Calculated results with some random noise added

We ran approximate HSE06 on O migration by the interstitial mechanism in BAs in F-43m (zinc-blende, charge 0) and found that its migration energy (Em) for three-dimensional transport is 2.74 eV. We ran approximate r²SCAN on the vanadium–vacancy pair moving on the silver sublattice in fcc silver and found that its migration energy (Em) for three-dimensional transport is 0.43 eV. When Li_i diffusion in rhombohedral yttrium oxyfluoride (q = +1) is calculated with approximate r²SCAN (remark: The lowest form's or the saddle's largest moves, in the smaller cell and then in HSE06, add up to over 0.8 Å, so HSE06's value is less sure), the barrier to migration along the (0 0 1) plane is 1.85 eV. We ran approximate r²SCAN on the phosphorus–vacancy pair moving on the nitrogen sublattice in rock-salt titanium nitride and found that its migration energy (Em) for three-dimensional transport is 3.63 eV.